Estimates from a network trained on simulations for materials that may not exist (not first-principles results):

crystal, symmetry, system, theory, remark, result
Zr(0001) on MgTiO3(0001) (ilmenite structure), -, -, ML-r2SCAN+rVV10, this method failed a lab check, work of interfacial separation per unit area 2.41 J m⁻²
VCuZnZr, P4mm, -, ML-r2SCAN, -, plasma frequency 3.06 eV
two-layer NbOsS4, -, -, ML-r2SCAN+rVV10, this method failed a lab check, separation work 0.370 J m⁻²
"glassy Ga–As–Se (31 at.% Ga, 6 at.% As and 63 at.% Se)", -, -, ML-r2SCAN+rVV10, a learned potential made the glass, formation energy -0.46 eV atom⁻¹
CrPS, Pccm, -, ML-r2SCAN+rVV10, -, α_V/3 at 300 K 7.6 ppm/°C
In0.5Ga0.5As0.9375Sb0.0625/In0.75Al0.25P heterostructure on InP(001), -, -, ML-HSE06+SOC, this method failed a lab check, valence-band edge of In0.5Ga0.5As0.9375Sb0.0625 above that of In0.75Al0.25P 0.57 eV
"glassy Al–P–C (8 at.% Al, 86 at.% P and 6 at.% C)", -, -, ML-r2SCAN, a learned potential made the glass, formation energy -0.11 eV atom⁻¹
Bi2Mn3TlO11, Pn-3, -, ML-HSE06, -, estimated E_gap 0.04 eV
Cr3Fe4TeAu2, P21/m, -, ML-r2SCAN+rVV10, -, B_0 106 GPa
Ta7Cr7Fe2SiGe14P, Pmc21, -, ML-r2SCAN, -, rigidity modulus 101 GPa
monolayer InSe on AuIn2(111), -, -, ML-r2SCAN+rVV10, -, unrelaxed W_sep 0.34 J m⁻²
ScAlCO, P63mc, substitutional zirconium on the scandium site, ML-HSE06, further charges may be stable, (+/0) donor level above the valence band 1.99 eV
F-43m CdS(100) on P6222 CrSi2(10-10), -, -, ML-r2SCAN+rVV10, this method failed a lab check, interface separation energy 2.02 J m⁻²
PbMg(TeO3)2, P321, temperature: 300, ML-r2SCAN, -, "average lattice thermal conductivity κ_L at 300 K without isotope scattering (Boltzmann transport equation, r2SCAN) 1.25 W m-1 K-1"
InZr2TiN5, Cmcm, -, ML-r2SCANh, -, static ε_r 85
(211)-oriented CaYIn3 surface, Pm-3n, -, ML-PBEsol, -, workfunction 3.45 eV